# Approximate values from a learned model

[ML-r2SCAN] F4HgZn (space group I4_1/a, no. 88) (remark: without LO-TO splitting): maximum zone-center phonon frequency (no LO-TO splitting) = 464 cm-1
[ML-r2SCAN] Ga20LaSi2 (space group Fd-3m, no. 227), Ga/Si site exchange, charge: 0: energy cost of swapping two nearby atoms = 0.40 eV
[ML-r2SCAN+rVV10] tetragonal SnO2(101) covered by rhombohedral BiAlO3(11-20) (remark: this method failed a lab check): work of separation = 2.55 J/m^2
[ML-r2SCAN] AuScSe2 (space group P-31m, no. 162), evaluated at temperature T = 300 K: isotopically pure lattice thermal conductivity = 2.87 W/(m K)
[ML-r2SCAN+U and PBEsol+U] CaFeO6Te (space group P312, no. 149): static dielectric constant ε_0 = 14.2
[ML-r2SCAN] Nb4VW5 (space group Pmm2, no. 25), (111) surface plane: surface formation energy = 3.13 J/m^2
[ML-r2SCAN+U] F6Fr2KNi (space group I4/mmm, no. 139): hole effective mass m_p* = 6.0 m0
[ML-r2SCAN] RaCa2O3 (space group Cc): hole effective mass m_p* = 3.3 m0